Estimates for ideal, clean interfaces

Q: What does ML-r²SCAN+rVV10 give for P42/mnm TaO2(100) on Fm-3m SrTe(100) (remark: this method failed a lab check: work of separation)?
A: The work of separation is 0.87 J/m².

Task: estimate the ML-r²SCAN+rVV10 result for a film of zinc gallium telluride (100) on sodium bromide (100).
Answer: work of separation 0.17 J/m²

Q: What does ML-r²SCAN+rVV10 give for a film of Nb$_{3}$Au (110) on sodium (110)?
A: The work of separation is 1.4 J/m².

Task: estimate the ML-r²SCAN+rVV10 result for a film of BaPd (010) on Cu$_{15}$Si$_{4}$ (110).
Answer: work of separation 1.87 J/m²

Q: What does ML-r²SCAN+rVV10 give for a film of dinickel silicide (001) on niobium-germanium (110)?
A: The work of separation is 4.49 J/m².

Q: What does ML-r²SCAN+rVV10 give for a film of cesium lead chloride (110) on calcium hydride (011)?
A: The work of separation is 0.67 J/m².

Task: estimate the ML-r²SCAN+rVV10 result for C2/m Sr2Ru3O10(100) on Pnma NiGe(001).
Answer: work of separation 1.79 J/m²

Task: estimate the ML-r²SCAN+rVV10 result for a film of tetrapalladium sulfide (100) on nickel tungstate (120) (remark: this method failed a lab check: work of separation).
Answer: work of separation 1.31 J/m²